Properties predicted by machine learning.

ML-r2SCAN+rVV10 with HSE06 band edges gives P63mc InN(0001)B on Ibam SiSe2(110) a VBO (film relative to the substrate) of 1.01 eV.
ML-r2SCAN+rVV10 with HSE06 band edges predicts that the InF3(01-12)/cubic CuI(100) interface has a VBO (film relative to the substrate) of -5.31 eV.
ML-r2SCAN+rVV10 with HSE06 band edges gives the YN(100)/HgF2(100) interface a VBO (film relative to the substrate) of 2.07 eV.
ML-r2SCAN+rVV10 with HSE06 band edges predicts that the monoclinic HfZrO4(001) [ferroelectric hafnia (100)]/RuSi(110) interface has a VBO (film relative to the substrate) of -3.99 eV.
ML-r2SCAN+rVV10 with HSE06 band edges gives P213 RuSi(110) on R-3m NaScO2(10-14) a VBO (film relative to the substrate) of 3.17 eV.
ML-r2SCAN+rVV10 with HSE06 band edges predicts that the BaMg2As2(0001)/Ge2Sb2Te5(0001) interface has a VBO (film relative to the substrate) of 0.18 eV.
ML-r2SCAN+rVV10 with HSE06 band edges gives the CaMg2As2(0001)/K2PdCl6(111) interface a VBO (film relative to the substrate) of 1.60 eV.
ML-r2SCAN+rVV10 with HSE06 band edges predicts that I41/a CaZnF4(001) on P-4m2 Si3Ge(110) [diamond structure (100)], fit 3 has a VBO (film relative to the substrate) of -6.00 eV.
ML-r2SCAN+rVV10 with HSE06 band edges gives the Li2O(111)/ferroelectric orthorhombic HfO2(210) interface a VBO (film relative to the substrate) of 0.49 eV.
ML-r2SCAN+rVV10 with HSE06 band edges gives the Ba3SiO5(112)/KHgF3(110) interface a VBO (film relative to the substrate) of 1.29 eV.
ML-r2SCAN+rVV10 with HSE06 band edges predicts that the cubic PbTiO3(100)/CdTe(100) interface has a VBO (film relative to the substrate) of -1.62 eV.
ML-r2SCAN+rVV10 with HSE06 band edges predicts that the SmSI(0001)/MgGeP2(100) interface (remark: 4f levels left out) has a VBO (film relative to the substrate) of -1.24 eV.
ML-r2SCAN+rVV10 with HSE06 band edges predicts that Fm-3m Ba2MgWO6(100) on Fm-3m ZrO2(110) has a VBO (film relative to the substrate) of -0.22 eV.
ML-r2SCAN+rVV10 with HSE06 band edges predicts that the BaCu2S2(100)/RuGa2(001) interface has a VBO (film relative to the substrate) of -1.08 eV.
ML-r2SCAN+rVV10 with HSE06 band edges gives the CoF2(110)/Si(110) interface a VBO (film relative to the substrate) of -2.32 eV.
ML-r2SCAN+rVV10 with HSE06 band edges predicts that the CdSnP2(100)/SiC2N4(111) interface has a VBO (film relative to the substrate) of 1.78 eV.
ML-r2SCAN+rVV10 with HSE06 band edges gives the Er2O2Se(0001)/MgO(100) interface (remark: 4f levels left out) a VBO (film relative to the substrate) of 2.12 eV.
ML-r2SCAN+rVV10 with HSE06 band edges predicts that the Ba2PCl(10-14)/CaSO4(010) interface has a VBO (film relative to the substrate) of 4.73 eV.
ML-r2SCAN+rVV10 with HSE06 band edges gives the cubic CuI(100)/BP(110) interface a VBO (film relative to the substrate) of 0.13 eV.
ML-r2SCAN+rVV10 with HSE06 band edges gives the Li3NbO4(110)/BaSnO3(110) interface a VBO (film relative to the substrate) of 0.04 eV.
ML-r2SCAN+rVV10 with HSE06 band edges predicts that the Cu3TaS4(110)/Na3AgO2(110) interface has a VBO (film relative to the substrate) of -0.73 eV.
ML-r2SCAN+rVV10 with HSE06 band edges predicts that the SnO2(100)/Sr4P2O(001) interface has a VBO (film relative to the substrate) of -2.93 eV.
ML-r2SCAN+rVV10 with HSE06 band edges predicts that the MgO(100)/AgInTe2(001) interface has a VBO (film relative to the substrate) of -0.90 eV.
ML-r2SCAN+rVV10 with HSE06 band edges predicts that the ScPtSb(110)/BaZrN2(001) interface has a VBO (film relative to the substrate) of 1.37 eV.